Machine-learning estimates, not calculations

{"compound": "tetragonal SrTiO3", "space_group": "I4/mcm", "system": "Cr interstitial beside Na at a Sr site", "method": "ML-estimated HSE06", "remark": "shallow levels aren't counted", "energy of the +2/+1 transition below the conduction band bottom [eV]": 1.64}
{"compound": "garnet Y3Al5O12", "system": "+1 state of Co_i", "method": "surrogate HSE06", "activation energy for migration [eV]": 0.73}
{"compound": "MgO", "space_group": "Fm-3m", "system": "B atom occupying a Mg site paired with interstitial N", "method": "surrogate HSE06", "binding energy of the 0 complex [eV]": 2.71}
{"compound": "Hf0.5Zr0.5O2 in hafnia's polar orthorhombic form, with Hf and Zr in alternate (001) planes", "system": "1NN complex of Si at a site normally held by O with the I_O substitutional defect", "method": "ML-estimated HSE06", "binding energy for I_O(+1) + Si_O(+4) → I_O–Si_O(+5) [eV]": 0.11}
{"compound": "diamond cubic Si", "system": "titanium replacing a silicon atom next to a manganese interstitial", "method": "surrogate HSE06", "binding energy (positive if they attract) (Fermi level at the valence band's top) [eV]": 0.46}
{"compound": "SiC", "space_group": "F-43m", "system": "tin migration by the vacancy mechanism, 3C, on Si's site, paired with a vacancy of Si, charge -2", "method": "ML-estimated r2SCAN", "migration enthalpy [eV]": 3.71}
{"compound": "zinc-blende ZnS", "system": "F occupying one S site as a nearest neighbour of a vacancy left by a missing S atom", "method": "ML-estimated HSE06", "remark": "shallow levels aren't counted", "+3/+1 thermodynamic level (from VBM) [eV]": 1.19}
{"compound": "rhombohedral LaAlO3", "system": "nearest-neighbor pair of a vacant La site and Cd substituting for Al", "method": "estimated HSE06", "remark": "shallow levels aren't counted", "location of ε(-1/-2) above the valence band edge [eV]": 0.76}
{"compound": "HfO2", "space_group": "Pca21", "system": "Re substituting for Hf as a nearest neighbour of Mg substituting for Hf", "method": "ML-predicted HSE06", "binding energy associated with Mg_Hf(-2) + Re_Hf(0) → Mg_Hf–Re_Hf(-2) [eV]": 0.13}
{"compound": "C", "space_group": "Fd-3m", "system": "Ge at a C site paired with Pt in place of one C atom", "method": "surrogate HSE06", "reaction energy gain for Ge_C(0) + Pt_C(+2) → Ge_C–Pt_C(+2) [eV]": 0.29}
{"compound": "tetragonal ZrO2", "system": "Pd_int, q = +2", "method": "ML-estimated r2SCAN", "kinetic barrier to long-range diffusion [eV]": 2.08}
{"compound": "wurtzite AlN", "system": "one Co atom in an interstitial position and the Ga-on-Al substitution on neighbouring sites", "method": "ML-predicted HSE06", "binding energy with pair and constituents neutral [eV]": 0.16}
{"compound": "zinc-blende CdTe", "system": "Br on the Te sublattice directly beside a single B atom replacing Cd", "method": "surrogate HSE06", "binding energy (positive if they attract) (between neutral defects) [eV]": 0.03}
{"compound": "α-Al2O3", "system": "1NN complex of a single K interstitial with the V_Al defect", "method": "ML-HSE06", "binding energy in the neutral charge state [eV]": 9.02}
{"compound": "YOF", "space_group": "R-3m", "system": "Na(i)(+1), rhombohedral", "method": "ML-HSE06", "hopping barrier for long-range diffusion [eV]": 1.92}
{"compound": "wurtzite GaN", "system": "nearest-neighbor pair of interstitial cobalt and an aluminum atom occupying a gallium site", "method": "ML-estimated HSE06", "complex binding energy with E_F at the conduction band's bottom [eV]": 0}